Estimates, from a fitted model

For each compound: ML-estimated IP [eV]; ML-estimated band-gap energy [eV]
RbHgCl3 = 7.48 3.4
GeP2Sr = 4.86 1.6
AlCaGeNSr = 2.68 0.62
Zn1.18Sn0.82N2 = 5.52 1.5
Ag3I12Pb3Tb = 6.25 2.0
Cl6GeTl2 [Fm-3m, No. 225] = 8.11 3.7
Ba0.96La0.04GeO3 = 6.58 4.9
ZnSH5C2BrO6 = 7.82 5.0
MoSe1.9O0.1 = 5.45 1.5
CaCsO4P = 5.92 7.4
Li0.2Ag0.8InSe2 [Pna2_1, No. 33] = 6.25 1.4
Ga2HgSe4Te3Zn = 5.90 1.5
H6I3NOSn = 5.52 2.1
ZrH5CO3N2 [Amm2, No. 38] = 7.13 4.6
Ce0.06La0.94Cl3 = 7.99 6.0
Sr0.2Ba0.8O = 3.76 4.1
I2Pt = 5.74 1.7
Br4Ta = 6.08 1.6
KNa3O3 = 3.29 3.0
PPtS3 = 6.49 2.0
Zn0.5Sn1.5N2 = 5.16 1.3
CsBa2SnO4Br = 5.70 4.0
F6IPS6 = 7.12 2.7
CH6NGeF3 = 8.17 6.1